Machine-learning estimates, not calculations

[ML-r2SCAN+rVV10] chromium disilicide (10-10) on tetragonal hafnium oxide (100): work of separation = 1.99 J/m²
[ML-r2SCAN+rVV10] cesium dichloroiodide (10-11) on barium tungstate (101): work of separation = 0.31 J/m²
[ML-r2SCAN+rVV10] iron platinum (100) on calcium titanate (010) (remark: this method failed a lab check: work of separation): work of separation = 2.25 J/m²
[ML-r2SCAN+rVV10] Nb5N6(0001) on silver(111): work of separation = 2.08 J/m²
[ML-r2SCAN+rVV10] trivanadium silicide (111) on Co2FeAl(111): work of separation = 5.43 J/m²
[ML-r2SCAN+rVV10] P4/mmm TiAl(101) on Fm-3m LiF(100) (remark: this method failed a lab check: work of separation): work of separation = 0.56 J/m²
[ML-r2SCAN+rVV10] Fm-3m YSe(100) on F-43m InP(100) (remark: this method failed a lab check: work of separation): work of separation = 1.33 J/m²
[ML-r2SCAN+rVV10] indium(101) on gallium phosphate (0001) (remark: this method failed a lab check: work of separation): work of separation = 1.48 J/m²
[ML-r2SCAN+rVV10] Pm-3n V3Si(110) on P6/mmm SrPd5(0001): work of separation = 4.76 J/m²
[ML-r2SCAN+rVV10] scandium monoselenide (100) on nickel antimonide (10-11): work of separation = 1.8 J/m²
[ML-r2SCAN+rVV10] magnesium iodide (01-11) on cesium peroxide (010): work of separation = 0.57 J/m²
[ML-r2SCAN+rVV10] HfPdSn(100) on cubic cadmium selenide (100): work of separation = 1.93 J/m²